Learned estimates of DFT results for possibly hypothetical materials.

Ga<sub>3</sub>AsTeSe<sub>2</sub> [Cm] was studied in ML-HSEsol, where its predicted band gap equals 1.20 eV.

Al<sub>3</sub>Sc<sub>2</sub> [Cmce] was studied in ML-r²SCAN, quasi-harmonic to first order, where its r2SCAN-calculated average linear thermal expansivity at T = 300 K equals 11.6 ×10⁻⁶ K⁻¹.

SnBeAsP [Cc] was studied in ML-r²SCAN, where its average LTC at 300 K excluding isotope scattering, from r2SCAN Boltzmann transport calculations equals 29.6 W/mK.

Within ML-r²SCAN+rVV10 with HSE06 band edges, ML zirconium triselenide/palladium(111) (remark: this method failed a lab check) is found to have a Schottky barrier height for electrons of 0.36 eV.

Within ML-r²SCAN+rVV10 with HSE06 band edges, F-43m ZnTe(110) on Cmcm MgTi2O5(001) is found to have a VBO (ZnTe relative to MgTi<sub>2</sub>O<sub>5</sub>) of 2.50 eV.

the TaGe<sub>12</sub>Mo<sub>4</sub>RhN<sub>7</sub> (102) surface [P-4] was studied in ML-RPBE, where its RPBE adsorption energy of H equals -0.51 eV.

Within ML-r²SCAN with HSE06 band edges, Fe on Mg's site in MgMoO4·H2O [P-1] (in the growth that favours it most) (remark: further charges may be stable) is found to have a midgap formation energy of 0.06 eV.

Nb<sub>4</sub>Ta<sub>14</sub>Ra<sub>2</sub>O<sub>19</sub> [F-43m] was studied in ML-r²SCAN, where its formation energy per atom equals -2.30 eV per atom.

amorphous (MgO)<sub>0.56</sub>(ZrO<sub>2</sub>)<sub>0.341</sub>(In<sub>2</sub>O<sub>3</sub>)<sub>0.099</sub> was studied in ML-r²SCAN+rVV10 (remark: a learned potential made the glass), where its material density equals 4.72 g/cm3.

Within ML-r²SCAN+rVV10, amorphous N67Fe33 oxynitride with 37% N (remark: a learned potential made the glass) is found to have a ΔE<sub>form</sub> of -0.99 eV per atom.

C<sub>7</sub>H<sub>12</sub>Ag<sub>3</sub>N<sub>3</sub>O<sub>6</sub>Se [P-1] was studied in ML-r²SCAN+rVV10, where its m<sub>h</sub> equals 4.5 m₀.

Ba<sub>2</sub>N<sub>2</sub>At [C2/c] was studied in ML-r²SCAN, where its formation energy per atom equals -1.08 eV per atom.